Machine-learning estimates, not calculations

ML-estimated HSE06 predicts that the first-neighbour pair formed by substitutional Br on the O site and an interstitial H atom in cuprite Cu2O (remark: shallow levels aren't counted) has a transition level below conduction band (+2/+1) of 1.72 eV.

ML-predicted HSE06 predicts that the nearest-neighbour configuration of Al substituting for O and the H_i defect in theta-Al2O3 (C2/m) (remark: shallow levels aren't counted) has a transition level below conduction band (+4/+2) of 4.13 eV.

ML-HSE06 predicts that a complex of a Ba atom occupying a Hf site and substitutional La on the Hf sublattice in monoclinic HfO2 (remark: shallow levels aren't counted) has a distance of the 0/-1 level below the conduction band of 4.76 eV.

ML-predicted HSE06 gives the Ag_Ga-P_Ga complex in β-Ga2O3 (remark: shallow levels aren't counted) a +1/0 level below the conduction band minimum of 2.82 eV.